Neural-network predictions for known or invented materials.

[ML-r²SCAN+rVV10] Ag3Ta7O19 (P2221): electron band mass = 1.16 m_0
[ML-r²SCAN+rVV10 with HSE06 band edges] Ga2Ag2Te3Se (C2), strontium at the silver position (Sr_Ag), in the growth that favours it most (remark: further charges may be stable): defect formation energy E^f for a mid-gap Fermi level = 1.72 eV
[ML-r²SCAN+rVV10] InCuSiTe4 (I-4), neutral copper vacancy (V_Cu), Cu-rich: formation energy = 0.47 eV
[ML-r²SCAN+rVV10] Mn3CrAs4 (10-1) surface (P2/m): work function = 4.76 eV
[ML-DFT (r2SCAN)] LaYTa3ZnPd2 (P-4m2), (102) surface: surface energy per unit area = 1.59 J/m²
[ML-RPBE] V2B (I4/mcm), (001) surface: adsorption energy of atomic nitrogen at the GGA-RPBE level = -2.56 eV
[ML-r²SCAN+rVV10] VO5Np (001) surface (P4/n): VBM depth below vacuum = 7.05 eV
[ML-r²SCAN with hybrid band edges] amorphous Be0.5Zr0.5O0.91N0.39 on GaAs (remark: a learned potential made the glass; this method failed a lab check): electron barrier height = 1.33 eV
[ML-DFT (r2SCAN)] In2ZrFe9 (R-3m), (01-18) surface: work function = 4.10 eV
[ML-r²SCAN+rVV10] Ga3K4B9Te5Se15 (P21/c): E_form = -0.52 eV/atom
[ML-DFT (r2SCAN)] Al12Zn12MgLi4 (I-43m): modulus of rigidity = 35.8 GPa
[ML-r²SCAN+U] TiZn4O5 (Cmc21): modulus of rigidity = 35.1 GPa
[ML-RPBE] InRh2Ce2 (201) surface (P4/mbm): adsorption energy of atomic hydrogen at the GGA-RPBE level = -0.38 eV
[ML-DFT (r2SCAN)] Ru (P63/mmc), dilute Ni impurity: enthalpy of dissolution of the solute from its elemental form = 0.51 eV
[ML-r²SCAN with HSE06 band edges] Nb3Ga2/Si (001) interface, with interfacial Hf (remark: this method failed a lab check): n-type SBH = 0.31 eV
[an ML model of a dielectric-dependent hybrid+SOC] KNbO3/Sr0.5Pb0.5HfO3 heterojunction, coherently strained to (001)-oriented Ba0.5Ca0.5TiO3 (remark: this method failed a lab check): ΔEc (second layer relative to the first layer) = 1.85 eV
[ML-r²SCAN+rVV10] Ti (0001)/ML MoSSe (S side down): unrelaxed work of adhesion = 3.07 J/m²
[ML-DFT (r2SCAN)] AlAu2Ho2 (P4/mbm): bulk resistivity at room temperature = 48 micro-ohm cm
[ML-r²SCAN+rVV10] columbite-type CaNb2O6 (010)/rhombohedral KLaTe2 (0001) stack, lattice match 2 (remark: this method failed a lab check): W_sep = 0.27 J/m²
[ML-DFT (r2SCAN)] AuPt3Pd8 (P-1): modulus of rigidity = 53 GPa
[ML-r²SCAN+rVV10] non-crystalline Si68Te23Ge9 (remark: a learned potential made the glass): ρ = 3.80 g/cm^3
[ML-DFT (r2SCAN)] Si2ZnO (Cmcm): plasma frequency = 2.00 eV
[ML-DFT (r2SCAN)] SrNaI3 (P-1): direction-averaged phonon thermal conductivity of the isotopically pure crystal at 300 K from the Boltzmann transport equation with r2SCAN = 0.40 W/(m·K)
[ML-r²SCAN and r²SCAN+rVV10] Cs3Tl3InPb5Br18 (Cc): total (electronic + ionic) dielectric constant = 17.8